{"formula": "film of Mg(0001) on NaBr(100)", "xc": "ML-r2SCAN+rVV10 with HSE06 band edges", "remark": "this method failed a lab check", "Schottky barrier height for electrons [eV]": 1.9}
{"formula": "AuBe", "sg": "Pm-3m, #221", "xc": "ML-GGA-PBEsol", "intrinsic resistivity at 300 K [micro-ohm cm]": 9}
{"formula": "BeO(10−10) (wurtzite structure) covered by Au(001)", "xc": "ML-r2SCAN+rVV10 with HSE06 band edges", "Schottky barrier height for electrons [eV]": 5.8}
{"formula": "MgHg7Te8", "sg": "F-43m", "case": "(100) surface, from the bulk band edges", "xc": "ML-r²SCAN", "ionization potential [eV]": 5.1}
{"formula": "a-Y0.8Ge0.2O1.6 gate dielectric on GaN", "xc": "ML-r2SCAN with hybrid band edges", "remark": "a learned potential made the glass; this method failed a lab check", "CBO (Y0.8Ge0.2O1.6 − GaN) [eV]": 1.5}
{"formula": "PuB6O12", "sg": "R-3, #148", "case": "hydrogen interstitial, in the growth that favours it most", "xc": "ML-r2SCAN with HSE06 band edges", "remark": "further charges may be stable", "defect formation energy with E_F halfway between the VBM and CBM [eV]": 0.0}
{"formula": "Cr2MoO8", "sg": "Cm, #8", "xc": "ML-r2SCAN+U", "bulk modulus B_0 [GPa]": 47}
{"formula": "Zn2SnO4(010) [spinel (110)]/InN(10-10) interface", "xc": "ML-r2SCAN+rVV10 with HSE06 band edges", "VBO (Zn2SnO4 − InN) [eV]": -0.9}
{"formula": "a-Si0.75Ta0.25O1.71N0.28", "xc": "ML-r²SCAN", "remark": "a learned potential made the glass", "ΔE_form [eV atom⁻¹]": -2.6}
{"formula": "a-As28Sb17Se31S24 (at.%)", "xc": "ML-r2SCAN+rVV10", "remark": "a learned potential made the glass", "per-atom formation energy [eV atom⁻¹]": -0.1}
{"formula": "BaO3", "sg": "P-421m, #113", "case": "(100) facet, from the bulk band edges", "xc": "ML-HSE06", "ionization potential [eV]": 5.8}
{"formula": "ReO3(110) (rhenium trioxide structure) covered by Li(110)", "xc": "ML-r2SCAN+rVV10", "remark": "this method failed a lab check", "W_sep [J/m²]": 3.4}